All values below are estimates from a machine-learned model of what the named method would give, not calculations or measurements. Some random noise has been added.

If you need the separation energy per unit area (after relaxation, impurity kept on the side that minimizes the energy) for Au(001) on YF$_3$(111) with a sheet density of 1.2e15 Cl atoms per cm² trapped beneath the film (remark: this method failed a lab check: a work of adhesion's change between two substrates), ML-estimated r2SCAN+rVV10 gives about 0.5 J m⁻².
Note on Br on Ge's site next to Cu on Ge's site in diamond-cubic Ge (Fd-3m): complex binding energy (neutral defects, > 0 is attractive) with ML-estimated HSE06 is about 2.09 eV.
If ML-estimated r²SCAN is used for one Nb atom in an interstitial position located at the Si(111)/CoSi$_2$ boundary (remark: an idealized interface), the resulting interfacial segregation energy is -2.1 eV.
With exchange and correlation described by ML-estimated HSE06, the association energy (neutral defects, energy cost of separating the pair) for Cl on O's site next to interstitial Au in MgO (Fm-3m) is about 2.4 eV.
When an interstitial vanadium atom placed at the LaC$_2$-on-Si(001) interface (remark: an idealized interface) is treated with ML-estimated r²SCAN, the segregation energy (energy change on moving the dopant from inside the semiconductor to its most stable interface site) is -2.1 eV.
Our ML-estimated r²SCAN estimate of the bulk-to-interface segregation energy for one Pt atom in an interstitial position at the HfRh$_3$/Si(111) interface (remark: an idealized interface) is -3.12 eV.
For reference, the ML-estimated HSE06 binding energy (positive if they attract) (between neutral defects) for a F interstitial defect next to a S interstitial defect (F(i)–S(i)) in diamond cubic Si is 1.4 eV.
When Pd(111) on ZnWO$_4$(010) with S at a dose of 6.6e14 cm^-2 between them (remark: this method failed a lab check: a work of adhesion's change between two substrates) is treated with ML-estimated r2SCAN+rVV10, the relaxed adhesion energy (work per area to split the interface, minimized over which surface keeps the impurity) is 0.47 J m⁻².
Using ML-estimated HSE06, we find that the binding energy Eb for neutral pair from neutral constituents (energy cost of separating the pair) for the Pt–Se complex (Pt_In–Se_O) in bixbyite diindium trioxide (Ia-3, #206) is 0.5 eV.
For reference, the ML-estimated r2SCAN+rVV10 relaxed separation energy per unit area for the Pb(111)/NaCl(001) interface after the addition of 5.6 H atoms per square nanometre (remark: this method failed a lab check: a work of adhesion's change between two substrates) is 0.3 J m⁻².
For a-La$_{0.6}$Sc$_{0.4}$O$_{1.5}$ on SiGe(001) with F at an interstitial site at the interface (remark: an idealized interface; a learned potential made the glass), ML-estimated r²SCAN gives the segregation energy per dopant atom as about -1.8 eV.
Note on interstitial B at the Si(001) face beneath a layer of Ca (fcc) (remark: an idealized interface): interfacial segregation energy (energy at the preferred interface site, taking the semiconductor interior as zero) with ML-estimated r²SCAN is about -3.3 eV.
For reference, the ML-estimated HSE06 binding energy E$_{b}$ (positive if bound) for neutral defects for the Fe-Bi pair ($\mathrm{Fe_{Hf}}$–$\mathrm{Bi_{O}}$) in HfSiO$_{4}$ (I4$_{1}$/amd) is about 6.3 eV.
At the ML-estimated HSE06 level, the pair binding energy (energy of the isolated neutral defects minus that of the neutral pair) for an added Fe atom on top of the layer and an added Cl atom on top of the layer on neighbouring sites in 1L-MoSe$_2$ is about 2.47 eV.
Using ML-estimated HSE06, we find that the binding energy (positive if they attract) (between neutral defects) for interstitial Co neighboring interstitial N (Co_i–N_i) in anatase O2Ti (I41/amd) is 3.3 eV.
As for As occupying one Si site at the buried interface of YGa-covered Si(111) (remark: an idealized interface), the segregation energy per dopant atom with ML-estimated r²SCAN comes out at about -2.3 eV.
